Surrogate-model predictions

With estimated HSE06, we obtain for a lanthanum atom occupying a hafnium site next to sodium on the hafnium site in HfO2 (space group Pca21) a binding energy for La_Hf(-1) + Na_Hf(-3) → La_Hf–Na_Hf(-4) of -0.3 eV.
With ML-estimated HSE06 hybrid DFT, we obtain for a defect pair of a vanadium interstitial and Si-site B in alpha-quartz SiO2 a pair binding energy for Fermi energy at the conduction band edge (energy released on pairing) of -0.39 eV.
With estimated HSE06, we obtain for a single Li interstitial in the first coordination shell of a single Cl atom replacing O in wurtzite ZnO an association energy for Cl_O(+1) + Li_i(+1) → Cl_O–Li_i(+2) of -0.43 eV.
Calculations on the V_N-Ga_i pair in wurtzite GaN with ML-HSE06 yield a binding energy (Fermi level at the valence band's top) of -0.69 eV.
Calculations on an extra Cu atom between lattice sites in the first coordination shell of a vacant Zr site in m-ZrO2 with ML-estimated HSE06 yield a stabilization energy of the pair in v_Zr(-4) + Cu_i(+2) → v_Zr–Cu_i(-2) of 3.92 eV.
With surrogate HSE06, we obtain for substitutional Sn on the Al site in the first coordination shell of Ge substituting for Al in sapphire (Al2O3) a complex binding energy for total charge -2 of 0.09 eV.
With ML-predicted HSE06, we obtain for the Ti-on-Si substitution adjacent to an extra Li atom between lattice sites in 4H-SiC a complex binding energy, Ti_Si(-1) + Li_i(+1) → Ti_Si–Li_i(0) of 1.14 eV.
With ML-predicted HSE06, we obtain for a S_N substitution beside an aluminum atom occupying a boron site in h-BN (space group P63/mmc) an association energy for Al_B(-1) + S_N(0) → Al_B–S_N(-1) of 2.72 eV.
With surrogate HSE06, we obtain for the Cu_i-H_i pair in bixbyite Y2O3 a complex binding energy for total charge +2 of -0.08 eV.
Calculations on substitutional In on the Ti sublattice next to a Nb atom occupying a Ti site in rutile TiO2 (space group P42/mnm) with estimated HSE06 yield a binding energy (positive if they attract) (In_Ti(0) + Nb_Ti(+1) → In_Ti–Nb_Ti(+1)) of 0.05 eV.
With ML-estimated HSE, we obtain for interstitial vanadium neighboring interstitial fluorine in zircon-type HfSiO4 a complex binding energy for F_i[-1] + vanadium_i[+3] -> (F_i-vanadium_i)[+2] (energy released on pairing) of 1.8 eV.
With ML-HSE06, we obtain for a complex of In substituting for Zr and a missing Hf atom in Hf0.5Zr0.5O2 in hafnia's polar orthorhombic form, with Hf and Zr in alternate (001) planes a binding energy (positive if they attract) (Fermi level at mid-gap) of -0.41 eV.